Estimated by a model fitted to DFT

compound & method & separation work [J/m²] \\
\hline
Fm3̄m Cs₂GeF₆(111)/R3̄ ScCl₃(0001) & ML-predicted r2SCAN+rVV10 & 0.2 \\